Machine-learning estimates for possibly hypothetical materials (not simulated directly):

monoclinic Y6O13 in Cm, No. 8 was studied in ML-r2SCAN+U, where its universal elastic anisotropy (AU) equals 0.54. hexagonal Fe6Sn2B in P-62m, No. 189 was studied in ML-r2SCAN, where its second-order elastic constant C13 equals 106 GPa. Within ML-r2SCAN+rVV10, silica(100) [I-42d] on cubic magnesium stannide (111), coincidence cell 2 is found to have an interface dipole Δ of 2.92 eV. orthorhombic CsTiF5 in Pmmn, No. 59 was studied in ML-r2SCAN+U shifted to the HSE06 gap, where its zero-frequency electronic birefringence Δn(0) equals 0.042.